Estimates for ideal, clean interfaces

At the surrogate r2SCAN+rVV10 level, P4/mmm CuAu(110) on I4/mcm Zr2Si(101) shows a work of separation of 3.38 J/m². At the surrogate r2SCAN+rVV10 level, Cu(111) deposited on AgGaS₂(101) (remark: this method failed a lab check: work of separation) shows a work of separation of 1.52 J/m². At the surrogate r2SCAN+rVV10 level, NbIr(101) deposited on CuBSe₂(101) (remark: this method failed a lab check: work of separation) shows a work of separation of 2.35 J/m². At the surrogate r2SCAN+rVV10 level, I4/mmm SnF4(001) on I-42m Cu2ZnGeSe4(001) shows a work of separation of 0.43 J/m². According to surrogate r2SCAN+rVV10, R-3c Ni3C(01-12) on P63mc MgTe(10-10) (remark: this method failed a lab check: work of separation) has a work of separation of 1.81 J/m². According to surrogate r2SCAN+rVV10, Au(100) deposited on NdS₂(010) (remark: this method failed a lab check: work of separation) has a work of separation of 1.01 J/m². According to surrogate r2SCAN+rVV10, Co₂Si(101) deposited on NdGa₂(0001) has a work of separation of 3.67 J/m². At the surrogate r2SCAN+rVV10 level, F-43m ZnS(111)B on R-3m MgAl2Se4(0001) shows a work of separation of 0.26 J/m². At the surrogate r2SCAN+rVV10 level, PtSn(10-11) deposited on PdS(001) (remark: this method failed a lab check: work of separation) shows a work of separation of 2.02 J/m². At the surrogate r2SCAN+rVV10 level, P6/mmm NdGa2(0001) on Cmc21 Zn2PN3(100) (remark: this method failed a lab check: work of separation) shows a work of separation of 2.18 J/m². At the surrogate r2SCAN+rVV10 level, ScSe(100) deposited on KMgF₃(110) (remark: this method failed a lab check: work of separation) shows a work of separation of 0.88 J/m². According to surrogate r2SCAN+rVV10, SrCN₂(01-12) deposited on BiAlO₃(11-20) has a work of separation of 1.42 J/m².